Properties predicted by machine learning for materials that may not exist:

| compound | symmetry | functional | bulk modulus [GPa] |
|---|---|---|---|
| Cs2KFe(GeN)6 | P21/c | ML-r²SCAN | 42.7 |
| NbAl$_2$C$_3$ | P2$_1$/c, #14 | ML-r²SCAN | 211 |
| Sr$_6$Y$_3$Nb$_6$NiAg$_3$ | Pmma, #51 | ML-r²SCAN | 39.0 |
| SrNi$_2$Cu | P$\bar{1}$, #2 | ML-r²SCAN | 78 |
| Ba$_3$Ca$_3$Zn$_2$Ga$_2$Sn$_6$ | P4/nmm, #129 | ML-r²SCAN | 40.8 |
| NiPt$_3$Ga$_4$ | R3, #146 | ML-r²SCAN | 179 |
| Ag$_6$PtIn$_3$ | P2$_1$/m, #11 | ML-r²SCAN | 100 |
| SrPr$_7$Mn$_7$VB$_{32}$ | I4/mmm, #139 | ML-r²SCAN | 161 |
| KMo$_2$O$_5$ | C2/m, #12 | ML-r²SCAN | 119 |
| SrNi$_2$O$_3$ | I4$_1$/amd, #141 | ML-r²SCAN | 129 |
| MnGeBO5 | P21/m | ML-r2SCAN+U | 156 |
| Ni5P6TeO24 | R3 | ML-r2SCAN+U | 117 |
| Nb$_6$Sn$_4$Ir$_2$O$_{21}$ | P$\bar{3}$1m, #162 | ML-r2SCAN+rVV10 | 64 |
| Ba$_3$YIn$_2$O$_4$ | P$\bar{4}$2m, #111 | ML-r2SCAN+U | 52 |
| Y$_3$CoAu | C2/m, #12 | ML-r²SCAN | 61 |
| HfCu2 | Fd-3m | ML-r²SCAN | 150 |
| NaPt$_3$AgB | Pc, #7 | ML-r²SCAN | 142 |
| NbHf$_7$Pt$_8$Ge$_8$ | F$\bar{4}$3m, #216 | ML-r²SCAN | 160 |
| CuInFeS$_4$ | Imma, #74 | ML-r2SCAN+rVV10 | 89 |
| Ni$_{12}$SiB$_3$ | Pm, #6 | ML-r²SCAN | 239 |
| Mg$_3$Cr$_2$P$_4$O$_{18}$ | R$\bar{3}$, #148 | ML-r2SCAN+U+rVV10 | 99 |
| cesium magnesium chloride | Pm$\bar{3}$m, #221 | ML-r²SCAN | 35.2 |
| V$_7$Ti$_{12}$N$_{20}$ | P6$_3$/mmc, #194 | ML-r²SCAN | 285 |
| Pt$_2$ScInTe$_5$ | C2/m, #12 | ML-r2SCAN+rVV10 | 40.4 |
| CaLaIrIn | F$\bar{4}$3m, #216 | ML-r²SCAN | 70 |
| Ta$_{10}$SiSn$_3$P$_6$Ru$_{10}$ | P$\bar{4}$, #81 | ML-r2SCAN+rVV10 | 228 |
| W$_2$Co$_3$Pt | P4/ncc, #130 | ML-r²SCAN | 257 |
| Cs2H | P-3m1 | ML-r²SCAN | 8.0 |
| Sr3Ge3Ru2PtO15 | Cmc21 | ML-r2SCAN+rVV10 | 121 |
| VNi$_6$Cu | P4/mmm, #123 | ML-r²SCAN | 221 |
| Cs$_3$K$_9$B$_{24}$O$_{40}$F$_4$ | Cm, #8 | ML-r²SCAN | 42.0 |
| Ga$_4$TeSe$_3$ | P3m1, #156 | ML-r2SCAN+rVV10 | 30.1 |